A fitted model's guesses for real and hypothetical materials (not calculations):

According to ML-r2SCAN+rVV10 with HSE06 band edges, a NdSb(100) [Fm3̄m] contact on CaPtO₃(011) [Cmcm] (remark: this method failed a lab check; 4f levels left out) has an n-SBH of 1.38 eV. At the ML-r2SCAN+rVV10 with HSE06 band edges level, a PtSi(011) [Pnma] contact on RuS₂(100) [Pa3̄] (remark: this method failed a lab check) shows an n-SBH of 0.20 eV. According to ML-r2SCAN+rVV10 with HSE06 band edges, a VH₂(111) [Fm3̄m] contact on BiCuS₂(100) [Pnma] (remark: this method failed a lab check) has an n-SBH of 0.36 eV. According to ML-r2SCAN+rVV10 with HSE06 band edges, a Mo(110) [Im3̄m] contact on CaMg₂N₂(0001) [P3̄m1] (remark: this method failed a lab check) has an n-SBH of 2.12 eV.